Machine-learning estimates, not calculations

compound  symmetry  system  method  result
GaAs  -  interstitially diffusing O [0], zinc-blende  estimated HSE06  migration barrier 2.05 eV
Al2O3  C2/m  Nb_i in the +5 charge state, θ-phase  surrogate r2SCAN  long-range migration barrier 2.13 eV
zinc-blende ZnTe  -  Lu_Zn-V_Zn pair, q = -1  ML-predicted HSE06  migration barrier 1.47 eV
TiO2  P42/mnm  P interstitial with charge +1, rutile  ML-r2SCAN  diffusion barrier 1.1 eV
SiC  P63mc  Hf atom at an interstitial site [+2], 4H  ML-r2SCAN  kinetic barrier to long-range diffusion 2.34 eV